Surrogate-model predictions

When Zr_int^+3 in CdTe [F-43m] (zinc-blende) is calculated with ML-estimated r2SCAN, the migration barrier is 1.33 eV.
We ran ML-predicted HSE06 on the Si_Hf-Ni_i pair in monoclinic HfO2 [P21/c] (remark: shallow levels aren't counted) and found that its transition level below conduction band (+1/0) is 2.48 eV.
We ran ML-predicted HSE06 on N on O's site next to S on O's site in cubic Y2O3 [Ia-3] (remark: shallow levels aren't counted) and found that its +1/-1 charge-state transition energy above the VBM is 2.76 eV.
We ran ML-HSE06 on the +2 state of Cd in interstitial configuration in zinc-blende GaP and found that its migration enthalpy is 0.69 eV.